Machine-learning estimates, not calculations

| crystal | case | theory | E_bind for Ge_Ga^{1+} + C_i^{1-} -> (Ge_Ga–C_i)^{0} (energy cost of separating the pair) [eV] |
|---|---|---|---|
| GaP | carbon-germanium pair (C_i–Ge_Ga) | surrogate HSE06 | 0.71 |